Output of a DFT surrogate for real and hypothetical materials (not simulated directly)

ML-r2SCAN run on BaMnCuTiO6 in P21212 finished: valence-band separation Ev1 − Ev2 within the VBM spin channel = 0.002 eV
ML-r²SCAN+U run on FeV(BO3)2 in P312 finished: valence-band separation Ev1 − Ev2 within the VBM spin channel = 0.090 eV
ML-r²SCAN+U run on Fe4Al2K4Se3O18 in #160 finished: valence-band separation Ev1 − Ev2 within the VBM spin channel = 0.028 eV
ML-r²SCAN+rVV10 run on Y2CeNa3Te6 in #12 finished: valence-band separation Ev1 − Ev2 within the VBM spin channel = 0.898 eV
ML-r²SCAN+U run on VInSr2O6 in #123 finished: valence-band separation Ev1 − Ev2 within the VBM spin channel = 0.053 eV
ML-r²SCAN+U run on KAgNi2F6 in P4/mmm finished: valence-band separation Ev1 − Ev2 within the VBM spin channel = 0.000 eV
ML-r²SCAN+U run on Cr2BaO4 in #63 finished: valence-band separation Ev1 − Ev2 within the VBM spin channel = 0.014 eV
ML-r²SCAN+U run on Fe3Po4O12 in #14 finished: valence-band separation Ev1 − Ev2 within the VBM spin channel = 0.001 eV
ML-r²SCAN+rVV10 run on NpSb4Au2O7 in #160 finished: valence-band separation Ev1 − Ev2 within the VBM spin channel = 0.020 eV
ML-r2SCAN run on Mg2MoO5 in C2/m finished: valence-band separation Ev1 − Ev2 within the VBM spin channel = 0.136 eV
ML-r²SCAN+U run on Fe5Ni3Ag2O15 in P1 finished: valence-band separation Ev1 − Ev2 within the VBM spin channel = 0.091 eV
ML-r²SCAN+U run on NiGeO3 in #161 finished: valence-band separation Ev1 − Ev2 within the VBM spin channel = 0.000 eV
ML-r²SCAN+U run on RbCrO2 in R-3m finished: valence-band separation Ev1 − Ev2 within the VBM spin channel = 0.089 eV
ML-r2SCAN run on NiSb4OsS8 in R3m finished: valence-band separation Ev1 − Ev2 within the VBM spin channel = 0.041 eV
ML-r²SCAN+U run on Co2BaSi2O7 in #15 finished: valence-band separation Ev1 − Ev2 within the VBM spin channel = 0.004 eV
ML-r²SCAN+U run on CoSc4O8 in #65 finished: valence-band separation Ev1 − Ev2 within the VBM spin channel = 0.119 eV
ML-r2SCAN run on Pu3LiNa4O12 in #42 finished: valence-band separation Ev1 − Ev2 within the VBM spin channel = 0.116 eV
ML-r²SCAN+U run on FrFeCl3 in C2/c finished: valence-band separation Ev1 − Ev2 within the VBM spin channel = 0.091 eV
ML-r²SCAN+rVV10 run on C18Cl28CrN14O2S2 in #2 finished: valence-band separation Ev1 − Ev2 within the VBM spin channel = 0.063 eV
ML-r2SCAN run on CaMn2F6 in C2/c finished: valence-band separation Ev1 − Ev2 within the VBM spin channel = 0.032 eV
ML-r2SCAN run on YRuSbO6 in Cmcm finished: valence-band separation Ev1 − Ev2 within the VBM spin channel = 0.300 eV
ML-r²SCAN+U run on NiMg2CuO4 in #140 finished: valence-band separation Ev1 − Ev2 within the VBM spin channel = 0.362 eV
ML-r2SCAN run on Ir3CaF9 in #20 finished: valence-band separation Ev1 − Ev2 within the VBM spin channel = 0.003 eV
ML-r²SCAN+U run on MnNa6F12 in #2 finished: valence-band separation Ev1 − Ev2 within the VBM spin channel = 0.034 eV